Machine-learning estimates, not calculations

rhombohedral LaAlO3(01-12) with a L21 Co2FeAl(100) overlayer
functional: estimated r²SCAN+rVV10
remark: this method failed a lab check: work of separation
work of separation: 1.34 J/m²

orthorhombic PdGe(111) with a trigonal HfTe2(0001) overlayer
functional: estimated r²SCAN+rVV10
work of separation: 0.92 J/m²

Fm-3m DyH2(111) on I4/mmm Cs2HgO2(001)
functional: estimated r²SCAN+rVV10
remark: this method failed a lab check: work of separation
work of separation: 0.43 J/m²

trigonal CaMg2As2(0001) with a trigonal SiTe2(0001) overlayer
functional: estimated r²SCAN+rVV10
remark: this method failed a lab check: work of separation
work of separation: 0.52 J/m²

tetragonal Ag4SiO4(110) with a trirutile MgSb2O6(101) overlayer
functional: estimated r²SCAN+rVV10
work of separation: 1.41 J/m²

orthorhombic Ag5SbS4(110) with a tetragonal Ta2Ni(110) overlayer
functional: estimated r²SCAN+rVV10
remark: this method failed a lab check: work of separation
work of separation: 3.18 J/m²

Cd(0001)/Y-terminated YB2(0001)
functional: estimated r²SCAN+rVV10
remark: this method has passed no lab check, and failed one on pairs that react
work of separation: 1.74 J/m²

cubic CaSe(100) with a β-Mo2N(001) overlayer
functional: estimated r²SCAN+rVV10
remark: this method failed a lab check: work of separation
work of separation: 1.15 J/m²

cubic antiperovskite Ca3PN(110) with a cubic PbS(110) overlayer
functional: estimated r²SCAN+rVV10
work of separation: 1.02 J/m²

P63/mmc Mg(10-11) on Pnnm CrB4(001)
functional: estimated r²SCAN+rVV10
work of separation: 2.39 J/m²

fergusonite PrNbO4(22-1) with a rhombohedral KYS2(0001) overlayer
functional: estimated r²SCAN+rVV10
work of separation: 0.28 J/m²

hexagonal WN(0001) with a tetragonal TiH2(101) overlayer
functional: estimated r²SCAN+rVV10
work of separation: 4.19 J/m²

hexagonal Tc(0001) with a tetragonal FeNi(100) overlayer
functional: estimated r²SCAN+rVV10
work of separation: 4.52 J/m²

cubic GaP(110) with a cubic ZrRu(110) overlayer
functional: estimated r²SCAN+rVV10
remark: this method failed a lab check: work of separation
work of separation: 2.86 J/m²

rhombohedral NiS(11-20) with a monoclinic TaSb2(10-1) overlayer
functional: estimated r²SCAN+rVV10
work of separation: 0.85 J/m²

Pbcn W2C(101) on F-43m BeS(111)A
functional: estimated r²SCAN+rVV10
remark: this method failed a lab check: work of separation
work of separation: 2.39 J/m²